ML-RPBE gives the (011) facet of Pt₂SbTe₃ (space group #71) an electron work function of 4.5 eV. ML-r2SCAN gives the (100) surface of BaC11 (space group I41/amd) an electron work function of 3.3 eV. ML-PBEsol gives the (0001) surface of Y2PaSn2 (space group P-3m1) an electron work function of 3.0 eV. ML-r2SCAN gives the (101) facet of Sc₂OsAu (space group #123) an electron work function of 3.6 eV. ML-r2SCAN predicts that the (0001) facet of Sc₂Zn₃Sn₃ (space group #193) has an electron work function of 4.0 eV. ML-r2SCAN predicts that the (111) facet of LaOs₂ (space group #227) has an electron work function of 2.4 eV. ML-PBEsol gives the (21-30) facet of GdMg₃ (space group #194) an electron work function of 3.5 eV. ML-r2SCAN gives the (311) facet of Dy₂Pd₂Th (space group #127) an electron work function of 3.2 eV.